Machine-learning estimates, not calculations

[ML-estimated r2SCAN+rVV10] β′-NbRu (110)/hexagonal V₂AlC (101̄0) stack: W_sep = 3.1 J m⁻²
[ML-estimated r2SCAN+rVV10] orthorhombic Gd₃GaO₆ (110)/orthorhombic ScAlO₃ (001) stack: W_sep = 2.3 J m⁻²
[ML-estimated r2SCAN+rVV10] I4/mcm Ta2Si(112) on P6322 BaAl2O4(10-10) (remark: this method failed a lab check: work of separation): W_sep = 2.5 J m⁻²
[ML-estimated r2SCAN+rVV10] hexagonal NbN (101̄0)/tetragonal PdS (100) stack (remark: this method failed a lab check: work of separation): W_sep = 1.1 J m⁻²